Neural-network predictions.

Crystal; Space group; Method; mh* (∥ c) [mₑ]
AlDy3S6; Cmc21; ML-r2SCAN; 0.90
Al2GeSb2SiO12; P-1; ML-r2SCAN; 2.41